AsTeTl in R3m, No. 160 was studied in ML-HSE06+D3, where its estimated band gap equals 0.16 eV.
Within ML-HSE06, RhIn2GaS6 in C2/c, No. 15 is found to have an estimated band gap of 1.87 eV.